Estimated by a model fitted to DFT

Q: What does ML-r2SCAN+rVV10 give for a film of Ag₃Sn(100) (Pmmn) on BaZnOS(110) (Cmcm) (remark: this method failed a lab check: work of separation)?
A: The W_sep is 0.92 J/m2.

Q: What does ML-r2SCAN+rVV10 give for I4/mmm Gd2BiO2(001) on P4/mbm V3B2(201)?
A: The W_sep is 2.71 J/m2.

Q: What does ML-r2SCAN+rVV10 give for Fm-3m Th(111) on P63/mmc Ti2AlN(10-10)?
A: The W_sep is 2.07 J/m2.

Q: What does ML-r2SCAN+rVV10 give for a film of Ag(100) (Fm3̄m) on Al(111) (Fm3̄m)?
A: The W_sep is 2.01 J/m2.

Task: estimate the ML-r2SCAN+rVV10 result for P63/mmc PtSb(10-10) on P6/mmm VB2(10-11).
Answer: W_sep 1.51 J/m2

Q: What does ML-r2SCAN+rVV10 give for the TaN-terminated Ta₂N(101̄1)–Pt(001) interface (remark: this method has passed no lab check, and failed one on pairs that react)?
A: The W_sep is 4.24 J/m2.

Task: estimate the ML-r2SCAN+rVV10 result for P63mc CdS(10-10) on I4/m Ga2Te5(100).
Answer: W_sep 0.35 J/m2

Q: What does ML-r2SCAN+rVV10 give for a film of TaP(001) (I4₁md) on BaZrN₂(001) (P4/nmm) (remark: this method failed a lab check: work of separation)?
A: The W_sep is 1.72 J/m2.